# Predictions of a model fitted to DFT for real and hypothetical materials (not simulated directly)

With ML-r2SCAN+U, we obtain for Np1 O4 Tl2 in C2/m a largest spin moment within a sphere of 0.90 μB. With ML-DFT-r2SCAN, we obtain for Co2 Mg3 Rh5 in C2/m a largest spin moment within a sphere of 2.32 μB. With ML-r2SCAN+U, we obtain for Mn3MoO6 in P1 a largest spin moment within a sphere of 4.14 μB. Calculations on Pd3 Sc2 V1 in R-3m with ML-DFT-r2SCAN yield a largest spin moment within a sphere of 1.76 μB. With ML-DFT-r2SCAN, we obtain for Tl2MnCr2Se6 in C2/m a largest spin moment within a sphere of 3.27 μB. Calculations on YCo6Nb5 in Cmmm with ML-DFT-r2SCAN yield a largest spin moment within a sphere of 1.59 μB. Calculations on V8Co5NiPdRu5 in P-1 with ML-DFT-r2SCAN yield a largest spin moment within a sphere of 1.44 μB. With ML-DFT-r2SCAN, we obtain for Ca3Co2Sn3 in Cmcm a largest spin moment within a sphere of 1.71 μB.